crystal; space group; theory; result
HScMgWN4; I-4, tetragonal; ML-r2SCAN meta-GGA; electronic permittivity by r2SCAN 5.68
GaP3N6; C2/c, monoclinic; ML-r2SCAN meta-GGA; electronic permittivity by r2SCAN 4.57
MgGa2SnAs4; P-1, triclinic; ML-r2SCAN and r2SCAN+rVV10; electronic permittivity 11.0
Gd2Mn2Al2WO12; Cmmm; ML-HSE06 hybrid DFT; electronic permittivity 4.54
defect chalcopyrite HgAl2Te4; -; ML-r2SCAN and r2SCAN+rVV10; electronic permittivity 8.2
Sb2O(SO4)2; P41212; ML-r2SCAN meta-GGA; electronic permittivity 3.33
KBa3Sn2TaO10; P-1, triclinic; ML-HSE06 hybrid DFT; electronic permittivity 3.84
ScTlB3Pb2O3F9; P-3, trigonal; ML-HSE06 hybrid DFT; electronic permittivity 2.80